In place of calculations or measurements, all entries below give a machine-learned model's estimate of what the named method would yield. Some random noise has been added.

For the S–Au complex (SSi–AuGe) in zinc-blende Si$_{0.5}$Ge$_{0.5}$ (F$\bar{4}$3m, No. 216, alloy in an ordered configuration), the ML-HSE06 binding energy E$_{b}$ (> 0 is attractive) for neutral defects is 2.0 eV.
For a Zn–Al defect pair (Zn(Si)–Al(i)) in diamond cubic silicon, we find the ML-HSE06 binding energy (positive if they attract) (between neutral defects) to be 2.7 eV.
The value we adopt for the ML-r2SCAN minimum segregation energy (interface minus semiconductor interior, at the most favourable site) of an interstitial Mn atom located at the SiGe(001)/YGe boundary (remark: an idealized interface) is -1.8 eV.
What does ML-r2SCAN give for the segregation energy (minimum dopant energy over interface sites minus its energy within the semiconductor) of one Nb atom in an interstitial position in the interfacial region of Sc0.8Y0.2O1.5/Si(001) (remark: an idealized interface; a learned potential made the glass)? about 0.2 eV.
Based on ML-r2SCAN, the segregation energy (minimum dopant energy over interface sites minus its energy within the semiconductor) for P occupying one Si site at the Hf0.6Mg0.4O1.6/Si(001) interface (remark: an idealized interface; a learned potential made the glass) is estimated at -0.67 eV.
If you need the interface segregation energy for Sb at a site normally held by Ge at the interface between W and Ge(001) (remark: an idealized interface), ML-r2SCAN gives -1.4 eV.
We report the ML-r2SCAN+rVV10 work of separation after relaxation for Re(0001) on MoO2(010) (tugarinovite structure) with 7.4e14 O atoms per square centimetre where the two meet (remark: this method has passed no lab check, and failed one on pairs that react) as 1.36 J/m^2.
The short answer is that the ML-r2SCAN bulk-to-interface transfer energy (dopant energy at the best interface site minus that in the semiconductor) for Ge occupying one Si site at the Si(001) face beneath a layer of Zn (remark: an idealized interface) is -0.31 eV.
Entry for substitutional Te at the interface between V3Ge and SiGe(001) (remark: an idealized interface): ML-r2SCAN segregation energy per dopant atom = -2.34 eV.
Note that the ML-r2SCAN+rVV10 relaxed interfacial work of separation for a film of Bi(0001) on W-terminated WC(0001) (tungsten carbide structure) with an amount of F equivalent to 1.29 ML at the interface (remark: this method has passed no lab check, and failed one on pairs that react) is 0.4 J/m^2.
This section concerns Cu_C–Va_C in C (carbon) (Fd-3m, #227), whose binding energy (neutral pair from neutral constituents, positive = bound) in ML-HSE06 is about 6.3 eV.
Note that the ML-r2SCAN segregation energy (best interface site versus semiconductor bulk, negative values favour pile-up) for an extra Co atom between lattice sites at the Cu/Si(111) interface (remark: an idealized interface) is -1.8 eV.
For a vacancy whose nearest neighbours include one Bi in Si-I after capturing a single Cr interstitial, ML-HSE06 gives the trapping energy (energy released when the neutral cluster binds one more neutral interstitial) as 1.9 eV.
The predicted binding energy (positive if they attract) (between neutral defects) for Sn_{Ge}-La_{Ge} in zinc-blende Si0.5Ge0.5 (alloy with ordered site occupancy), using ML-HSE06, is 0.15 eV.
For $\mathrm{C_{i}}$-$\mathrm{Al_{Si}}$ in zinc-blende SiGe (F$\bar{4}$3m, No. 216, an ordered alloy), the ML-HSE06 E$_b$ for neutral defects (positive if bound) is about 0.86 eV.
With exchange and correlation described by ML-HSE06, the complex binding energy (neutral defects, positive = bound) for S on Si's site next to Te on Si's site in diamond cubic Si (Fd-3m) is 2.03 eV.
Q: What is the ML-r2SCAN solute segregation energy (energy with the dopant at its preferred interface site less that with it in the semiconductor) for the P-on-Si substitution at the plane of contact between YPb2 and Si(111) (remark: an idealized interface)? A: -1.1 eV.
Evaluating the Eb (neutral defects, energy cost of separating the pair) for a pair made of Zr at a substitutional site and Co at a substitutional site in Si with ML-HSE06 gives 1.52 eV.
